Estimated by a model fitted to DFT

ML-HSE06 predicts that a complex of the Se-on-Si substitution and N on the C sublattice at nearest-neighbour separation in 3C-SiC (remark: shallow levels aren't counted) has a +2/+1 transition level relative to the CBM (downward) of 1.11 eV.

estimated HSE06 gives the Cd_Al-Li_i pair in wurtzite AlN (remark: shallow levels aren't counted) a +1/0 level below the conduction band minimum of 5.23 eV.

ML-HSE06 predicts that substitutional Se on the O sublattice paired with a vacancy on the Hf site in HfO2 in Pca21 (remark: shallow levels aren't counted) has a ε(+4/+2) measured down from the conduction band edge of 4.55 eV.

ML-predicted HSE06 predicts that the Re_Si-Ni_i complex in diamond cubic Si (remark: shallow levels aren't counted) has a +2/+1 level below the conduction band minimum of 0.66 eV.